# Values estimated by a neural network

- Al2CdCuHgO6 [C2/m, #12]: ML-HSE06 estimated VBM–CBM gap 2.84 eV
- Ti3V3Si4O16 [Ibam, #72]: ML-HSE06 estimated VBM–CBM gap 1.11 eV
- Ca2ZnTaO6 [P-1, #2]: ML-HSE06 estimated VBM–CBM gap 0.03 eV
- Ta2Pd3Se8 [Pbam, #55]: an ML model of an optimally tuned hybrid with spin-orbit coupling estimated VBM–CBM gap 1.13 eV
- FrK3Mg4F12 [Cmcm, #63]: ML-HSE06 estimated VBM–CBM gap 8.83 eV
- RbLiCaAgCl5 [P21/m, #11]: ML-HSE06 estimated VBM–CBM gap 4.72 eV
- Mg2WO5 [Pnma]: an ML model of an optimally tuned hybrid estimated VBM–CBM gap 5.13 eV
- ZnBeTe2 [Pmn21, #31]: ML-HSEsol estimated VBM–CBM gap 2.42 eV